Rough figures, taken from calculations and perturbed at random

approximate HSE06 predicts that Mn_Ga–N_i in hexagonal gallium nitride has a complex binding energy (positive if bound) for Mn_Ga^{0} + N_i^{+} -> (Mn_Ga-N_i)^{+} of 0.97 eV.
approximate HSE06 predicts that Al_Si–In_Si in diamond cubic silicon [#227] has a complex binding energy (positive if bound) for Al_Si^{-} + In_Si^{0} + h⁺ -> (Al_Si-In_Si)^{0} of 0.79 eV.
approximate HSE06 gives Si_Hf–O_i in monoclinic hafnia a complex binding energy (positive if bound) for Si_Hf^{0} + O_i^{0} -> (Si_Hf-O_i)^{0} of 0.75 eV.
approximate HSE06 predicts that C_O–Sc_Hf in HZO [#7] (alloy with ordered site occupancy) (remark: the host may rearrange around C_O–Sc_Hf(+5); C_O–Sc_Hf(+5) may not be converged; the host may rearrange around C_O(+6); C_O(+6) may not be converged) has a complex binding energy (positive if bound) for C_O^{6+} + Sc_Hf^{-} -> (C_O-Sc_Hf)^{5+} of 1.46 eV.